Estimates for ideal, clean interfaces

| crystal | theory | remark | work of separation W_sep [J m⁻²] |
|---|---|---|---|
| orthorhombic Mo2C(111) deposited on orthorhombic PtGe2(010) | ML-r²SCAN+rVV10 | - | 3.06 |
| cubic MgAg(100) deposited on tetragonal Bi2O2Se(112) | ML-r²SCAN+rVV10 | this method failed a lab check: work of separation | 1.6 |
| cubic RuAl(100) deposited on cubic RbI(110) | ML-r²SCAN+rVV10 | this method failed a lab check: work of separation | 0.89 |
| cubic YSe(100) deposited on rhombohedral Ba3As2O8(0001) | ML-r²SCAN+rVV10 | this method failed a lab check: work of separation | 0.47 |
| P-421c Pd4S(110) on P63/mmc Mg(0001) | ML-r²SCAN+rVV10 | - | 3.37 |
| I4/mcm W5Si3(100) on Pa-3 MgTe2(100) | ML-r²SCAN+rVV10 | this method failed a lab check: work of separation | 1.85 |
| fcc Rh(100) deposited on CsCl-type PrCd(111) | ML-r²SCAN+rVV10 | - | 4.14 |
| monoclinic MoO2(10-1) deposited on hexagonal Co(10-11) | ML-r²SCAN+rVV10 | - | 2.34 |
| cubic YIr2(110) deposited on orthorhombic Cu2SnTe3(010) | ML-r²SCAN+rVV10 | - | 2.39 |
| CsCl-type NdCd(110) deposited on monoclinic Pt5Se4(001) | ML-r²SCAN+rVV10 | - | 2.39 |
| bcc Mo(110) deposited on CrB-type NiB(010) | ML-r²SCAN+rVV10 | - | 4.43 |
| cubic InP(110) deposited on rhombohedral CuAlO2(01-12) | ML-r²SCAN+rVV10 | - | 0.83 |